# ML estimates for materials that may not exist

ML-r²SCAN+rVV10 run on Li2S(111) on top of hexagonal ZnS(0001)B, lattice match 2 (remark: this method failed a lab check) finished: W_sep = 0.72 J/m^2
ML-r²SCAN+rVV10 run on AuBr(001) on top of NbRuSb(110) (remark: this method failed a lab check) finished: W_sep = 0.88 J/m^2
ML-r²SCAN+rVV10 run on CdTe(110) on top of SrAl4O7(001) (remark: this method failed a lab check) finished: W_sep = 0.65 J/m^2
ML-r²SCAN+rVV10 run on TbTe(100) on top of rhombohedral CuAlO2(01-12) (remark: this method failed a lab check) finished: W_sep = 0.70 J/m^2